# Machine-learning estimates for real and hypothetical materials

ML-r²SCAN predicts that Mn7PPd17Au7 (space group P-6) has a formation energy of -0.37 eV per atom.
ML-r2SCAN+rVV10 predicts that monoclinic BaO7PbV2 (space group P2_1/c, monoclinic) has a formation energy of -2.64 eV per atom.
ML-r²SCAN predicts that cubic Ni3Pt6Rh5Ru (space group Pm-3m, cubic) has a formation energy of -0.03 eV per atom.
ML-r2SCAN+rVV10 gives KRbCa2Al2Cl14 (space group Cc) a formation energy of -2.06 eV per atom.